Estimates for ideal, clean interfaces

estimated r²SCAN+rVV10 run on Pm-3m LaMg(110) on I-42d ZnSiAs2(110) (remark: this method failed a lab check: work of separation) finished: ideal work of separation = 2.15 J m-2
estimated r²SCAN+rVV10 run on Pnma FeB(001) on R-3c Al2O3(01-12) (remark: this method failed a lab check: work of separation) finished: ideal work of separation = 1.09 J m-2
estimated r²SCAN+rVV10 run on Pnma Ni2Ge(001) on I-42d SiO2(100) (remark: this method failed a lab check: work of separation) finished: ideal work of separation = 2.19 J m-2
estimated r²SCAN+rVV10 run on Fd-3m ZrW2(110) on Pna21 CdP2(100) (remark: this method failed a lab check: work of separation) finished: ideal work of separation = 2.63 J m-2
estimated r²SCAN+rVV10 run on YSi2(11-20) (P6/mmm)/V2MoO8(010) (Cmm2) (remark: this method failed a lab check: work of separation) finished: ideal work of separation = 2.5 J m-2
estimated r²SCAN+rVV10 run on Ni(111) on WO2(100) (tugarinovite structure) (remark: this method has passed no lab check, and failed one on pairs that react) finished: ideal work of separation = 2.29 J m-2
estimated r²SCAN+rVV10 run on P4/nmm AgLaOS(001) on Cmc21 Sr2Nb2O7(010) finished: ideal work of separation = 0.69 J m-2
estimated r²SCAN+rVV10 run on Cd(0001) on SrMoO4(112) (scheelite structure) (remark: this method failed a lab check: a work of adhesion's change between two substrates) finished: ideal work of separation = 0.42 J m-2
estimated r²SCAN+rVV10 run on FeSi(100) (P213)/ZnSe(110) (F-43m) finished: ideal work of separation = 1.25 J m-2
estimated r²SCAN+rVV10 run on Zr(0001) bonded to NaCl(001) (remark: this method failed a lab check: a work of adhesion's change between two substrates) finished: ideal work of separation = 0.64 J m-2
estimated r²SCAN+rVV10 run on Na2HgO2(001) (I4/mmm)/MgTe2(100) (Pa-3) finished: ideal work of separation = 0.23 J m-2
estimated r²SCAN+rVV10 run on La(001) bonded to SrMoO4(112) (remark: this method failed a lab check: a work of adhesion's change between two substrates) finished: ideal work of separation = 1.34 J m-2
estimated r²SCAN+rVV10 run on P4/mmm Ba2Nb5O9(001) on F-43m BeTe(110) (remark: this method failed a lab check: work of separation) finished: ideal work of separation = 0.74 J m-2
estimated r²SCAN+rVV10 run on Pt3Si(11-1) (C2/m)/Tl2O(0001) (R-3m) (remark: this method failed a lab check: work of separation) finished: ideal work of separation = 1.21 J m-2
estimated r²SCAN+rVV10 run on PtGeSe(100) (Pca21)/MgO(100) (Fm-3m) finished: ideal work of separation = 0.58 J m-2
estimated r²SCAN+rVV10 run on ScSi(111) (Cmcm)/AlNbO4(001) (C2/m) (remark: this method failed a lab check: work of separation) finished: ideal work of separation = 0.79 J m-2
estimated r²SCAN+rVV10 run on CuSe2(001) (Pnnm)/LiBr(100) (Fm-3m) (remark: this method failed a lab check: work of separation) finished: ideal work of separation = 0.29 J m-2
estimated r²SCAN+rVV10 run on I4/mmm Ba2ZrS4(110) on P63mc GaN(10-10) finished: ideal work of separation = 0.89 J m-2
estimated r²SCAN+rVV10 run on Mo3Ga(110) (Pm-3n)/Pt3Ge2(100) (Pnma) finished: ideal work of separation = 4.29 J m-2
estimated r²SCAN+rVV10 run on AuSn(0001) (P63/mmc)/Tc(0001) (P63/mmc) finished: ideal work of separation = 2.98 J m-2
estimated r²SCAN+rVV10 run on LaRh(010) (Cmcm)/ScSb(100) (Fm-3m) finished: ideal work of separation = 1.44 J m-2
estimated r²SCAN+rVV10 run on IrGe(011) (Pnma)/Nb(110) (Im-3m) finished: ideal work of separation = 4.11 J m-2
estimated r²SCAN+rVV10 run on P6/mmm YCu5(10-10) on Pm-3m TaIr3(100) finished: ideal work of separation = 4.44 J m-2
estimated r²SCAN+rVV10 run on Cu2ZnSnSe4(100) (I-4)/UO3(100) (Pm-3m) finished: ideal work of separation = 0.71 J m-2
estimated r²SCAN+rVV10 run on P-3m1 PtSe2(0001) on I41/amd Sn(100) finished: ideal work of separation = 0.57 J m-2
estimated r²SCAN+rVV10 run on Mo5Si3(100) (I4/mcm)/TbAsO4(110) (I41/amd) (remark: this method failed a lab check: work of separation) finished: ideal work of separation = 1.38 J m-2
estimated r²SCAN+rVV10 run on GaAs(100) (F-43m)/Na2S5(110) (Pnma) finished: ideal work of separation = 0.68 J m-2
estimated r²SCAN+rVV10 run on Ga(010) on MoSi2(110) (molybdenum disilicide structure) (remark: this method has passed no lab check, and failed one on pairs that react) finished: ideal work of separation = 2.31 J m-2
estimated r²SCAN+rVV10 run on R-3m As(0001) on Pmc21 InGaN2(010) [wurtzite (10-10)] (remark: this method failed a lab check: work of separation) finished: ideal work of separation = 1.06 J m-2
estimated r²SCAN+rVV10 run on P63/mmc Ti3AlC2(0001) on Im-3m Na(110) finished: ideal work of separation = 1.29 J m-2
estimated r²SCAN+rVV10 run on Pm-3m NdB6(111) on I-42d AgAlSe2(103) (remark: this method failed a lab check: work of separation) finished: ideal work of separation = 0.88 J m-2
estimated r²SCAN+rVV10 run on Si(100) (Fd-3m)/LaN(100) (Fm-3m) finished: ideal work of separation = 3.33 J m-2